trigonal barium zinc niobate (space group P-3m1), (10-12) slab by ML-r²SCAN+U+rVV10 → ionization potential 5.91 eV
trigonal Dy5Co(BO3)6 (space group P-3), (01-11) slab by ML-r2SCAN (remark: 4f levels left out) → ionization potential 5.99 eV
monoclinic Rb2PdO3 (space group C2/m), (201) slab by ML-r2SCAN → ionization potential 2.38 eV
Mg3Se2Te (space group Cc), (010) surface by ML-r²SCAN+rVV10 → ionization potential 6.22 eV